# Neural-network predictions for possibly hypothetical materials (not calculations)

Ba$_{0.5}$Sr$_{0.5}$HfO$_{3}$–KNb$_{0.5}$Sb$_{0.5}$O$_{3}$ heterointerface, pseudomorphic on Ba$_{0.5}$Sr$_{0.5}$HfO$_{3}$(001) by an ML model of a dielectric-dependent hybrid + spin-orbit coupling (remark: this method failed a lab check) => electron barrier from Ba$_{0.5}$Sr$_{0.5}$HfO$_{3}$ into KNb$_{0.5}$Sb$_{0.5}$O$_{3}$ -1.9 eV
Al$_{2}$Pt$_{9}$Y (P4/mmm, tetragonal) by ML-r2SCAN => unscreened plasma frequency 3.9 eV
MoRe$_{2}$W (Fm$\bar{3}$m, cubic) by ML-r2SCAN => bulk elastic modulus 340 GPa
distrontium stannate (I4/mmm, tetragonal) by ML-r2SCAN => Tr(κ$_{L}$)/3 of the isotopically pure material at 300 K (BTE, r2SCAN functional) 4 W/m·K